* KIO$_{3}$ (R3): ML-r2SCAN hole effective mass m$_{p}$* 1.21 m_e
* C4H4BrCuO4SbS (P21/c): ML-r2SCAN+rVV10 hole effective mass m$_{p}$* 5.4 m_e
* ZnTi$_{5}$O$_{10}$ (P1): ML-r2SCAN+U hole effective mass m$_{p}$* 9.1 m_e
* C$_{8}$H$_{4}$N$_{4}$O$_{2}$Pb (C222$_{1}$): ML-r2SCAN+rVV10 hole effective mass m$_{p}$* 4.2 m_e